Formula & Theory & Contact potential [eV] \\
\hline
Mo(110)/NbSe$_{2}$(0001) & ML-r2SCAN+rVV10 & -1.08 \\